Throughout this document, values are a machine-learned model's estimates of what the named functional would produce, not calculations or measurements. Some random noise has been added.

Our ML-estimated r2SCAN+rVV10 estimate of the interfacial work of separation (both surfaces relaxed, impurity retained by the one that binds it more strongly) for an interface holding 1.2e15 atoms/cm² of N between Pd(001) and O-ended PtCoO2(0001) (delafossite structure) (remark: this method has passed no lab check, and failed one on pairs that react) is 0.3 J/m2.
The ML-estimated r2SCAN prediction for the interfacial work of separation (both surfaces relaxed, impurity retained by the one that binds it more strongly) of Mo(110) deposited over 2/3 ML of S on TaN(001) (rock salt structure) (remark: not checked against measurements) is about 1.32 J/m2.
We report the ML-estimated r2SCAN+rVV10 relaxed separation energy per unit area for a layer of Re(0001) on a substrate of La2SiO5(-101) (X1 oxyorthosilicate structure) with a sheet density of 4.1e14 S atoms per cm² sandwiched between them (remark: this method failed a lab check: a work of adhesion's change between two substrates) as 0.4 J/m2.
The value we adopt for the ML-estimated r2SCAN relaxed separation work (lower of the values for leaving the impurity on the film or on the substrate) of the interface between TiN(001) and rock salt-type MgO(110) containing 6.7 atoms of Si per square nanometre (remark: not checked against measurements) is 1.0 J/m2.
The ML-estimated r2SCAN number for the relaxed interfacial work of separation of Rh(111)/MnP-type PtSi(011) with 12.9 atoms/nm² of N between film and substrate (remark: not checked against measurements) is about 0.9 J/m2.
For Rh(001) deposited over H impurities at 7.8e14 cm⁻² on polar orthorhombic hafnia-type ZrO2(100) (remark: not checked against measurements), we find the ML-estimated r2SCAN relaxed work of separation (impurity left on the energetically preferred surface) to be 0.7 J/m².
The ML-estimated r2SCAN data give the relaxed interfacial work of separation for Sn(100) on Nb-ended 211 MAX-type Nb2AlC(0001) with 5.0 Si atoms per square nanometre between them (remark: not checked against measurements) as 1.60 J/m².
